Values estimated by a neural network for possibly hypothetical materials.

Formula  Symmetry  Theory  Plasma frequency [eV]
V2GeSiAs2  P4/nmm  ML-DFT (r2SCAN)  2.0